# A fitted model's guesses for possibly hypothetical materials (not simulated directly)

[ML-r2SCAN+U] La2CuCrO6 [P-1], (100) surface, from the bulk band edges: valence band maximum below the vacuum level = 5.29 eV
[ML-r2SCAN+U] RbCdPO4 [Cmc21], (100) surface, from the bulk band edges: valence band maximum below the vacuum level = 6.24 eV
[ML-r2SCAN+rVV10] C9H10KNSb3 (001) [#4], from the bulk band edges: valence band maximum below the vacuum level = 3.76 eV
[ML-r2SCAN meta-GGA] MgSiAs2 [R-3c], (10-11) surface, from the bulk band edges: valence band maximum below the vacuum level = 4.57 eV
[ML-r2SCAN meta-GGA] Bi6BO6N3 [Cmcm], (010) surface, from the bulk band edges: valence band maximum below the vacuum level = 4.89 eV
[ML-HSE06 hybrid DFT] ZnSe (100) [#216], from the bulk band edges: valence band maximum below the vacuum level = 5.90 eV
[ML-r2SCAN meta-GGA] Si2S3 (22-43) [#148], from the bulk band edges: valence band maximum below the vacuum level = 6.36 eV
[ML-HSE06 hybrid DFT] Ga4CrV2Ge2O15 (100) [#109], from the bulk band edges: valence band maximum below the vacuum level = 7.04 eV
[ML-r2SCAN meta-GGA] HfZrRu4Si2 [P4/mmm], (110) surface, from the bulk band edges: valence band maximum below the vacuum level = 3.92 eV
[ML-r2SCAN meta-GGA] Sr6FeN5 [P63/mcm], (0001) surface, from the bulk band edges: valence band maximum below the vacuum level = 2.05 eV
[ML-HSE06 hybrid DFT] Gd2Ge2O7 [P-1], (11-1) surface, from the bulk band edges: valence band maximum below the vacuum level = 8.05 eV
[ML-HSE06 hybrid DFT] LiNb3O8 [C2/c], (010) surface, from the bulk band edges: valence band maximum below the vacuum level = 9.24 eV
[ML-HSE06 hybrid DFT] OsBa2O4 (010) [#61], from the bulk band edges: valence band maximum below the vacuum level = 2.72 eV
[ML-r2SCAN meta-GGA] PdCa2O4 (100) [#65], from the bulk band edges: valence band maximum below the vacuum level = 4.67 eV
[ML-r2SCAN+rVV10] Sn3WO6 [C2/c], (001) surface, from the bulk band edges: valence band maximum below the vacuum level = 6.17 eV
[ML-HSE06 hybrid DFT] V2RhAg2S6 (010) [#2], from the bulk band edges: valence band maximum below the vacuum level = 6.25 eV
[ML-HSE06 hybrid DFT] SiAs (31-1) [#12], from the bulk band edges: valence band maximum below the vacuum level = 5.33 eV
[ML-r2SCAN+rVV10] Sr3SnS4 [I4/mmm], (101) surface, from the bulk band edges: valence band maximum below the vacuum level = 3.98 eV
[ML-r2SCAN+U] VBiO4 (011) [#63], from the bulk band edges: valence band maximum below the vacuum level = 7.18 eV
[ML-r2SCAN+rVV10] SrMg2Sb2 [P-3m1], (11-20) surface, from the bulk band edges: valence band maximum below the vacuum level = 4.25 eV
[ML-HSE06 hybrid DFT] CuBaF4 (001) [#140], from the bulk band edges: valence band maximum below the vacuum level = 8.86 eV
[ML-r2SCAN meta-GGA] C28H20N6 (001) [#2], from the bulk band edges: valence band maximum below the vacuum level = 5.13 eV
[ML-HSE06 hybrid DFT] BiAsO4 (11-1) [#15], from the bulk band edges: valence band maximum below the vacuum level = 7.29 eV
[ML-HSE06 hybrid DFT] Mn3MoO6 [R-3], (41-50) surface, from the bulk band edges: valence band maximum below the vacuum level = 5.44 eV
[ML-HSE06 hybrid DFT] GaI2 (010) [#52], from the bulk band edges: valence band maximum below the vacuum level = 6.39 eV
[ML-r2SCAN+rVV10] Tl4Ta2S11 [P-1], (001) surface, from the bulk band edges: valence band maximum below the vacuum level = 5.22 eV
[ML-r2SCAN+U] SrNi(WO4)2 [R-3], (0001) surface, from the bulk band edges: valence band maximum below the vacuum level = 6.31 eV
[ML-r2SCAN meta-GGA] WPd8Bi2Li2O16 (110) [#87], from the bulk band edges: valence band maximum below the vacuum level = 4.46 eV
[ML-r2SCAN+rVV10] SbTe2 [C2/m], (010) surface, from the bulk band edges: valence band maximum below the vacuum level = 4.82 eV
[ML-r2SCAN+rVV10] NiHgCs2Cl6 (103) [#139], from the bulk band edges: valence band maximum below the vacuum level = 6.69 eV
[ML-r2SCAN meta-GGA] CuBi8Si7O28 (11-1) [#1], from the bulk band edges: valence band maximum below the vacuum level = 6.33 eV
[ML-HSE06 hybrid DFT] CrYSe3 (100) [#62], from the bulk band edges: valence band maximum below the vacuum level = 5.74 eV